Task: estimate the ML-r2SCAN+rVV10 with HSE06 band edges result for a lanthanum-on-antimony substitution (LaSb) in SbPS4 (antimony thiophosphate) (space group P-1) (under the most favorable growth conditions for the defect) (remark: further charges may be stable).
Answer: formation energy (E_F = E_g/2) 0.20 eV

Task: estimate the ML-r2SCAN+rVV10 with HSE06 band edges result for a zinc antisite on the cadmium site (ZnCd) in MgZnCd2Se4 (space group I-42m) (under the most favorable growth conditions for the defect) (remark: further charges may be stable).
Answer: formation energy (E_F = E_g/2) 0.04 eV

Task: estimate the ML-r2SCAN+rVV10 with HSE06 band edges result for S vacancy in Ba3Sc6Sn21Se10S24 (space group R3) (in the growth that favours it most) (remark: further charges may be stable).
Answer: formation energy (E_F = E_g/2) 1.32 eV

Task: estimate the ML-r2SCAN+rVV10 with HSE06 band edges result for a strontium antisite on the barium site (SrBa) in Ba2SrBi2 (space group Cmc21) (under the most favorable growth conditions for the defect) (remark: further charges may be stable).
Answer: formation energy (E_F = E_g/2) 0.21 eV

Q: What does ML-r2SCAN with HSE06 band edges give for a chlorine-on-oxygen substitution (Cl(O)) in LiVO2 (space group R3m) (under the most favorable growth conditions for the defect) (remark: further charges may be stable)?
A: The formation energy (E_F = E_g/2) is 2.59 eV.

Q: What does ML-r2SCAN+rVV10 with HSE06 band edges give for a chlorine-on-selenium substitution (ClSe) in InGeSe (space group R-3m) (under the most favorable growth conditions for the defect) (remark: further charges may be stable)?
A: The formation energy (E_F = E_g/2) is 0.59 eV.

Task: estimate the ML-r2SCAN with HSE06 band edges result for a carbon-on-oxygen substitution (CO) in Mg2Ti3O8 (space group P63mc) (under the most favorable growth conditions for the defect) (remark: further charges may be stable).
Answer: formation energy (E_F = E_g/2) 1.85 eV

Task: estimate the ML-r2SCAN with HSE06 band edges result for a selenium-on-antimony substitution (SeSb) in RuSb2 (ruthenium diantimonide) (space group Pnnm) (under the most favorable growth conditions for the defect) (remark: further charges may be stable).
Answer: formation energy (E_F = E_g/2) 0.32 eV

Task: estimate the ML-r2SCAN+rVV10 with HSE06 band edges result for the arsenic vacancy (VAs) in Al2AsP (space group R3m) (under the most favorable growth conditions for the defect) (remark: further charges may be stable).
Answer: formation energy (E_F = E_g/2) 2.92 eV

Task: estimate the ML-r2SCAN with HSE06 band edges result for B on O's site in YAs5O14 (space group C2/c) (in the growth that favours it most) (remark: further charges may be stable).
Answer: formation energy (E_F = E_g/2) 5.26 eV

Task: estimate the ML-r2SCAN+rVV10 with HSE06 band edges result for a fluorine-on-sulfur substitution (FS) in Ba2TiS4 (space group P21/m) (under the most favorable growth conditions for the defect) (remark: further charges may be stable).
Answer: formation energy (E_F = E_g/2) 0.88 eV

Task: estimate the ML model of the study of a defect (r2SCAN+rVV10, against HSE06's band edges) result for interstitial H in In8Al4SbAs11 (space group Pm) (remark: further charges may be stable).
Answer: defect formation energy E_f (E_F at midgap, most favorable chemical potentials) 1.76 eV

Q: What does an ML model of the study of a defect (r2SCAN, against HSE06's band edges) give for a zinc-on-silicon substitution (ZnSi) in Mg2Si2As3P (space group C2) (remark: further charges may be stable)?
A: The defect formation energy E_f (E_F at midgap, most favorable chemical potentials) is 1.52 eV.

Task: estimate the ML-r2SCAN+rVV10 with HSE06 band edges result for the gallium vacancy (VGa) in AgCd2GaS4 (space group Cm) (under the most favorable growth conditions for the defect) (remark: further charges may be stable).
Answer: formation energy (E_F = E_g/2) 1.62 eV

Q: What does ML-r2SCAN+rVV10 with HSE06 band edges give for a zinc-on-magnesium substitution (ZnMg) in MgCdHg2Se4 (space group I-42m) (under the most favorable growth conditions for the defect) (remark: further charges may be stable)?
A: The formation energy (E_F = E_g/2) is -0.02 eV.

Task: estimate the ML-r2SCAN with HSE06 band edges result for an iron-on-zinc substitution (FeZn) in CdZnS2 (space group Pmc21) (under the most favorable growth conditions for the defect) (remark: further charges may be stable).
Answer: formation energy (E_F = E_g/2) 0.11 eV

Task: estimate the ML-r2SCAN with HSE06 band edges result for O on S's site in PbB4S7 (space group Pmn21) (in the growth that favours it most) (remark: further charges may be stable).
Answer: formation energy (E_F = E_g/2) 0.90 eV

Task: estimate the ML-r2SCAN+rVV10 with HSE06 band edges result for a magnesium-on-yttrium substitution (MgY) in YBi3Te6 (space group P21/m) (under the most favorable growth conditions for the defect) (remark: further charges may be stable).
Answer: formation energy (E_F = E_g/2) 0.37 eV

Task: estimate the ML-r2SCAN+rVV10 with HSE06 band edges result for a vanadium-on-molybdenum substitution in WMoTe2Se2 (space group P-6m2) (under the most favorable growth conditions for the defect) (remark: further charges may be stable).
Answer: formation energy (E_F = E_g/2) 0.21 eV

Q: What does an ML model of the study of a defect (r2SCAN+rVV10, against HSE06's band edges) give for a sulfur-on-selenium substitution (SSe) in Ag3InGa2Se6 (space group I-4) (remark: further charges may be stable)?
A: The defect formation energy E_f (E_F at midgap, most favorable chemical potentials) is 0.07 eV.

Task: estimate the ML-r2SCAN with HSE06 band edges result for N on S's site in K8HfSe3S3 (space group Pc) (in the growth that favours it most) (remark: further charges may be stable).
Answer: formation energy (E_F = E_g/2) 2.29 eV

Q: What does ML-r2SCAN+rVV10 with HSE06 band edges give for a bismuth self-interstitial (Bi(i)) in Bi2SSe2 (space group R3m) (under the most favorable growth conditions for the defect) (remark: further charges may be stable)?
A: The formation energy (E_F = E_g/2) is 0.29 eV.

Q: What does ML-r2SCAN+rVV10 with HSE06 band edges give for a hydrogen interstitial (H(i)) in MoSeS (molybdenum sulfide selenide) (space group P-6m2) (under the most favorable growth conditions for the defect) (remark: further charges may be stable)?
A: The formation energy (E_F = E_g/2) is 1.22 eV.

Q: What does an ML model of the study of a defect (r2SCAN+rVV10, against HSE06's band edges) give for a nitrogen-on-tellurium substitution (NTe) in ZnTe (zinc telluride) (space group P6422) (remark: further charges may be stable)?
A: The defect formation energy E_f (E_F at midgap, most favorable chemical potentials) is 2.21 eV.

Task: estimate the ML-r2SCAN+rVV10 with HSE06 band edges result for P on Sb's site in CsSnSb3 (space group P-1) (in the growth that favours it most) (remark: further charges may be stable).
Answer: formation energy (E_F = E_g/2) 0.08 eV

Task: estimate the ML-r2SCAN+rVV10 with HSE06 band edges result for Mg on Te's site in KLaTe2 (space group R-3m) (in the growth that favours it most) (remark: further charges may be stable).
Answer: formation energy (E_F = E_g/2) 1.70 eV

Task: estimate the ML-r2SCAN with HSE06 band edges result for Si on Sb's site in Sr3Al3Ge2SbO14 (space group P321) (in the growth that favours it most) (remark: further charges may be stable).
Answer: formation energy (E_F = E_g/2) 1.62 eV

Q: What does ML-r2SCAN with HSE06 band edges give for a fluorine-on-oxygen substitution (FO) in Ge(SeO3)2 (space group P21/c) (under the most favorable growth conditions for the defect) (remark: further charges may be stable)?
A: The formation energy (E_F = E_g/2) is 1.05 eV.

Q: What does ML-r2SCAN with HSE06 band edges give for a manganese-on-titanium substitution (MnTi) in Al2TiO5 (aluminium titanate) (space group Cmcm) (under the most favorable growth conditions for the defect) (remark: further charges may be stable)?
A: The formation energy (E_F = E_g/2) is 0.40 eV.

Task: estimate the ML-r2SCAN with HSE06 band edges result for a scandium self-interstitial (Sc(i)) in Sc2SiO5 (scandium oxyorthosilicate) (space group C2/c) (under the most favorable growth conditions for the defect) (remark: further charges may be stable).
Answer: formation energy (E_F = E_g/2) 0.64 eV

Q: What does ML-r2SCAN+rVV10 with HSE06 band edges give for N on S's site in HfS2 (space group P-3m1) (in the growth that favours it most) (remark: further charges may be stable)?
A: The formation energy (E_F = E_g/2) is 0.99 eV.

Task: estimate the ML-r2SCAN with HSE06 band edges result for interstitial Sb in SrSb2O6 (space group Pbam) (in the growth that favours it most) (remark: further charges may be stable).
Answer: formation energy (E_F = E_g/2) 1.36 eV